Surrogate-model predictions

formula, space group, system, theory, remark, energy of the -1/-2 transition above the valence band top [eV]
monoclinic HfO2, P21/c, nearest-neighbour configuration of the S_O substitutional defect and an interstitial Co atom, ML-predicted HSE06, shallow levels aren't counted, 5.64